A fitted model's guesses for possibly hypothetical materials (not simulated directly).

ML-r²SCAN+rVV10 with HSE06 band edges run on K(110) on Mg-ended KMgF3(001) (cubic perovskite structure) finished: electron barrier height = 1.88 eV
ML-r²SCAN+rVV10 with HSE06 band edges run on antifluorite-structured Li2O(110) with a CuAu(101) overlayer finished: electron barrier height = 3.96 eV
ML-r²SCAN+rVV10 with HSE06 band edges run on TiO2(100) (rutile type) with an Y(0001) overlayer finished: electron barrier height = 0.32 eV
ML-r²SCAN+rVV10 with HSE06 band edges run on Pb(111) on LiYF4(101) (scheelite structure) finished: electron barrier height = 3.83 eV
ML-r²SCAN+rVV10 with HSE06 band edges run on wurtzite-structured AlN(10−10) with a Zn(0001) overlayer finished: electron barrier height = 2.70 eV
ML-r²SCAN+rVV10 with HSE06 band edges run on orthorhombic perovskite-structured NaTaO3(001) with an Ag(111) overlayer finished: electron barrier height = 0.27 eV
ML-r²SCAN+rVV10 with HSE06 band edges run on Pt3Sn(111) on LaScO3(100) (orthorhombic perovskite structure) finished: electron barrier height = 3.02 eV
ML-r²SCAN+rVV10 with HSE06 band edges run on Ir(111) on KMgF3(110) (cubic perovskite structure) finished: electron barrier height = 4.09 eV
ML-r²SCAN+rVV10 with HSE06 band edges run on Cd(0001) on MgF2(101) (rutile structure) finished: electron barrier height = 2.63 eV
ML-r²SCAN+rVV10 with HSE06 band edges run on C(110) (diamond type) with a Pb(111) overlayer finished: electron barrier height = 4.11 eV
ML-r²SCAN+rVV10 with HSE06 band edges run on TiO2(100) (rutile type) with a Ru(0001) overlayer finished: electron barrier height = 0.50 eV
ML-r²SCAN+rVV10 with HSE06 band edges run on Ti-terminated orthorhombic perovskite-structured CaTiO3(010) with a Pd(111) overlayer finished: electron barrier height = 1.00 eV
ML-r²SCAN+rVV10 with HSE06 band edges run on orthorhombic perovskite-structured NaTaO3(001) with a Cd(0001) overlayer finished: electron barrier height = 0.11 eV
ML-r²SCAN+rVV10 with HSE06 band edges run on BaO-terminated cubic perovskite-structured BaZrO3(001) with an Al3Sc(111) overlayer finished: electron barrier height = 0.87 eV
ML-r²SCAN+rVV10 with HSE06 band edges run on scheelite-structured HfGeO4(001) with a Cu(001) overlayer finished: electron barrier height = 1.74 eV
ML-r²SCAN+rVV10 with HSE06 band edges run on K-terminated cubic perovskite-structured KMgF3(001) with a Na(110) overlayer finished: electron barrier height = 2.71 eV